Properties predicted by machine learning for real and hypothetical materials (not calculations)

Compound	Functional	Remark	Electron barrier [eV]
Nb3Ir on GaN(10-10)	ML-r2SCAN with HSE06 band edges	this method failed a lab check	0.84
germanium(111)–VPd3 interface	ML-r2SCAN with HSE06 band edges	this method failed a lab check	0.67
cadmium sulfide (10-10)–TaPd3 interface	ML-r2SCAN with HSE06 band edges	this method failed a lab check	0.27
silicon(110)–yttrium dihydride interface	ML-r2SCAN with HSE06 band edges	this method failed a lab check	0.32
β-Ga2O3(-201)–Ca2In interface	ML-r2SCAN with HSE06 band edges	this method failed a lab check	-0.18
gallium nitride (000-1)–Zr2Ag interface	ML-r2SCAN with HSE06 band edges	this method failed a lab check	0.26
CdZnTe2(001)–V3Sb interface	ML-r2SCAN with HSE06 band edges	this method failed a lab check	0.81
4H-SiC(000-1)–VRh interface	ML-r2SCAN with HSE06 band edges	this method failed a lab check	1.18
c-BN(110)–ZrRu2 interface	ML-r2SCAN with HSE06 band edges	this method failed a lab check	2.90
cadmium sulfide (000-1)–ScCo2 interface	ML-r2SCAN with HSE06 band edges	this method failed a lab check	0.16
4H-SiC(000-1)–lanthanum monosilicide interface	ML-r2SCAN with HSE06 band edges	this method failed a lab check	2.07
CdZnTe2(001)–VNi3 interface	ML-r2SCAN with HSE06 band edges	this method failed a lab check	0.87
PdSn4 on Si(111)	ML-r2SCAN with HSE06 band edges	this method failed a lab check	0.68
SiGe(110)–iridium oxide interface	ML-r2SCAN with HSE06 band edges	this method failed a lab check	0.64
zinc oxide (0001)–tantalum diboride interface	ML-r2SCAN with HSE06 band edges	this method failed a lab check	-0.47
AlGaAs2(001)–Rh2Ge interface	ML-r2SCAN with HSE06 band edges	this method failed a lab check	0.96
zinc oxide (10-10)–Hf2Ni interface	ML-r2SCAN with HSE06 band edges	this method failed a lab check	-0.30
diamond(110)–niobium monoboride interface	ML-r2SCAN with HSE06 band edges	this method failed a lab check	4.34
PtSn2 on CdSe(0001)	ML-r2SCAN with HSE06 band edges	this method failed a lab check	-0.02
aluminum nitride (000-1)–copper diselenide interface	ML-r2SCAN with HSE06 band edges	this method failed a lab check	3.90
InGaAs2(001)–TiIr3 interface	ML-r2SCAN with HSE06 band edges	this method failed a lab check	0.00
SiGe(100)–AuZn interface	ML-r2SCAN with HSE06 band edges	this method failed a lab check	0.84
silicon(110)–lanthanum monoselenide interface	ML-r2SCAN with HSE06 band edges	this method failed a lab check	0.71
zinc sulfide (001)–LaOs2 interface	ML-r2SCAN with HSE06 band edges	this method failed a lab check	0.77